monoclinic NiPdSe3 (nickel palladium selenide) [P21/m], Ni_Pd–Pd_Ni double antisite, charge: 0 | ML-r2SCAN | formation energy of a close antisite pair 0.18 eV